BaLaCuS3 (Pnma), S vacancy by ML-HSE06 (remark: further charges may be stable) -> transition level above valence band (0/-1) 2.11 eV
Cu3SbSe3 (Pnma), Sn on Sb's site by ML-HSE06 (remark: further charges may be stable) -> transition level above valence band (0/-1) 0.04 eV
AgInTeSe (Cc), N on Se's site by ML-DD-RSH-CAM (remark: further charges may be stable) -> transition level above valence band (0/-1) 0.10 eV
Ga4HgP4S (R3m), substitutional As impurity at the S site by ML-HSE06 (remark: further charges may be stable) -> transition level above valence band (0/-1) 0.41 eV
Mg2PN3 (Cmc21), substitutional Si impurity at the N site by ML-HSE06 (remark: further charges may be stable) -> transition level above valence band (0/-1) 2.42 eV
ordered Na1.5Li0.5O (Ibam), H interstitial defect by ML-r²SCAN with HSE06 band edges (remark: further charges may be stable) -> transition level above valence band (0/-1) 3.46 eV
NbLaNaKO5 (P4/nmm), substitutional Mg impurity at the La site by ML-HSE06 (remark: further charges may be stable) -> transition level above valence band (0/-1) 1.06 eV
GeSi (F-43m), In on Si's site by ML-r²SCAN with HSE06 band edges (remark: further charges may be stable) -> transition level above valence band (0/-1) 0.05 eV
BaPbF6 (barium hexafluoroplumbate) (R-3), substitutional O impurity at the F site by ML-HSE06 (remark: further charges may be stable) -> transition level above valence band (0/-1) 3.83 eV
Be2GeSiAs4 (I-4), substitutional La impurity at the Ge site by ML-r²SCAN with HSE06 band edges (remark: further charges may be stable) -> transition level above valence band (0/-1) 0.13 eV
Ga13Sb8P5 (I-4), antisite P on the Sb sublattice by ML-r²SCAN with HSE06 band edges (remark: further charges may be stable) -> transition level above valence band (0/-1) 1.20 eV
Cu2Al2Te3Se (C2), Mg on Al's site by ML-r²SCAN+rVV10 with HSE06 band edges (remark: further charges may be stable) -> transition level above valence band (0/-1) 0.04 eV
CdSnP2 (cadmium tin phosphide) (I-42d), substitutional In impurity at the Sn site by ML-HSE06 (remark: further charges may be stable) -> transition level above valence band (0/-1) 0.02 eV
ZnYAsO (P4/nmm), substitutional Cu impurity at the Y site by ML-HSE06 (remark: further charges may be stable) -> transition level above valence band (0/-1) 0.00 eV
Ca3Zn3Sb4 (I-43d), C on Sb's site by ML-r²SCAN+rVV10 with HSE06 band edges (remark: further charges may be stable) -> transition level above valence band (0/-1) 0.00 eV
Cd4HgMg4S9 (P3m1), substitutional N impurity at the S site by ML-r²SCAN+rVV10 with HSE06 band edges (remark: further charges may be stable) -> transition level above valence band (0/-1) 0.54 eV